Estimates for ideal, clean interfaces

crystal, theory, work per unit area to separate the interface into two free surfaces [J/m2]
Fm3̄m ZrO₂(111)/I4/mcm RbN₃(100), surrogate r2SCAN+rVV10, 0.58